Values estimated by a neural network for materials that may not exist (not simulated directly):

With ML-r2SCAN+rVV10, we obtain for K<sub>3</sub>Al<sub>3</sub>Si<sub>3</sub>Se<sub>8</sub>S<sub>4</sub>(100) surface [I-4, tetragonal] (from the bulk band edges) an IP of 6.3 eV.